Surrogate-model predictions

At the estimated r2SCAN+rVV10 level, a Fd-3m ZrW2(110)/Fm-3m LaMg3(100) junction shows an interfacial work of separation of 3.1 J/m^2. According to estimated r2SCAN+rVV10, a P4/mbm V3B2(201)/Fm-3m lithium fluoride (100) junction (remark: this method failed a lab check: work of separation) has an interfacial work of separation of 0.6 J/m^2. According to estimated r2SCAN+rVV10, an Im-3m sodium(100)/P6/mmm zirconium diboride (10-11) junction has an interfacial work of separation of 1.2 J/m^2. At the estimated r2SCAN+rVV10 level, a Fm-3m cobalt disilicide (110)/Fd-3m bismuth stannate (110) junction (remark: this method failed a lab check: work of separation) shows an interfacial work of separation of 1.7 J/m^2. According to estimated r2SCAN+rVV10, a Fm-3m nickel(100)/Fd-3m bismuth iridate (111) junction has an interfacial work of separation of 2.7 J/m^2. According to estimated r2SCAN+rVV10, an I4_1md niobium arsenide (001)/Pm-3m cobalt aluminide (110) junction has an interfacial work of separation of 4.4 J/m^2. According to estimated r2SCAN+rVV10, a P-3m1 praseodymium oxysulfide (0001)/I-42d silver indium sulfide (101) junction has an interfacial work of separation of 0.6 J/m^2. According to estimated r2SCAN+rVV10, a Fm-3m lanthanum dihydride (110)/I-42d CaGeN2(001) junction (remark: this method failed a lab check: work of separation) has an interfacial work of separation of 2.4 J/m^2. At the estimated r2SCAN+rVV10 level, a Fm-3m Co2FeAl(111)/Im-3m lithium(110) junction shows an interfacial work of separation of 2.5 J/m^2. At the estimated r2SCAN+rVV10 level, a P6_3/mmc nickel antimonide (10-10)/Fd-3m HfMo2(110) junction shows an interfacial work of separation of 3.7 J/m^2. At the estimated r2SCAN+rVV10 level, a P4/nmm lanthanum oxychloride (001)/C2/c bismuth vanadate (010) junction shows an interfacial work of separation of 0.3 J/m^2. According to estimated r2SCAN+rVV10, a Pmmn Cu3Sn(001)/Fm-3m titanium carbide (100) junction has an interfacial work of separation of 1.6 J/m^2. At the estimated r2SCAN+rVV10 level, a Cmcm LaRh(010)/P6_3/mmc titanium(10-10) junction shows an interfacial work of separation of 2.7 J/m^2. According to estimated r2SCAN+rVV10, a P6/mmm magnesium diboride (10-11)/Fm-3m lithium fluoride (100) junction (remark: this method failed a lab check: work of separation) has an interfacial work of separation of 0.6 J/m^2. At the estimated r2SCAN+rVV10 level, a Fdd2 Y3Ge5(011)/Pnma palladium monogermanide (011) junction shows an interfacial work of separation of 1.8 J/m^2. At the estimated r2SCAN+rVV10 level, P42/nmc ZrO2(100) on Pa-3 FeS2(100) shows an interfacial work of separation of 0.5 J/m^2. According to estimated r2SCAN+rVV10, Pnma PbBi2S4(001) on R-3c Al2O3(0001) has an interfacial work of separation of 0.9 J/m^2. At the estimated r2SCAN+rVV10 level, Al3Sc(111) deposited on B-ended titanium diboride (0001) (aluminium diboride structure) (remark: this method has passed no lab check, and failed one on pairs that react) shows an interfacial work of separation of 3.9 J/m^2. At the estimated r2SCAN+rVV10 level, an I4/mcm ditantalum silicide (112)/P-6m2 molybdenum phosphide (0001) junction shows an interfacial work of separation of 5.2 J/m^2. At the estimated r2SCAN+rVV10 level, a P6_3/mmc Ti2AlC(0001)/Immm CsS(010) junction (remark: this method failed a lab check: work of separation) shows an interfacial work of separation of 1.6 J/m^2. According to estimated r2SCAN+rVV10, ruthenium aluminide (110) deposited on osmium diboride (210) (ruthenium diboride structure) (remark: this method has passed no lab check, and failed one on pairs that react) has an interfacial work of separation of 3.8 J/m^2. According to estimated r2SCAN+rVV10, R-3 MnTiO3(0001) on Cmc21 Al4CO4(110) has an interfacial work of separation of 1.5 J/m^2. According to estimated r2SCAN+rVV10, RuAl(110) on KMgF3(110) (cubic perovskite structure) (remark: this method failed a lab check: a work of adhesion's change between two substrates) has an interfacial work of separation of 0.6 J/m^2. According to estimated r2SCAN+rVV10, a Fm-3m iridium(111)/R-3m RbHoSe2(0001) junction (remark: this method failed a lab check: work of separation) has an interfacial work of separation of 0.4 J/m^2.